Learned estimates of DFT results for real and hypothetical materials:

According to ML-r²SCAN, Ca4GeO3 (P4/mmm, no. 123) has an optical reflectivity R at 550 nm of 26 %.

According to ML-r²SCAN, Fe6MoPt (P4/mmm, no. 123) has an optical reflectivity R at 550 nm of 61 %.

At the ML-r²SCAN level, Co2HfPa (P-6m2, no. 187) shows an optical reflectivity R at 550 nm of 58 %.

According to ML-r²SCAN, CrMg2Ni2Zn5 (P4/mbm, no. 127) has an optical reflectivity R at 550 nm of 62 %.

At the ML-r²SCAN level, Cu7Sc (I4/mmm, no. 139) shows an optical reflectivity R at 550 nm of 56 %.

According to ML-r²SCAN, P3Sn (R-3m, no. 166) has an optical reflectivity R at 550 nm of 42 %.

At the ML-r2SCAN+rVV10 level, Y4P2Se (R-3m) shows an optical reflectivity R at 550 nm of 22 %.

According to ML-r²SCAN, BaGa4Ir (Pmma, no. 51) has an optical reflectivity R at 550 nm of 52 %.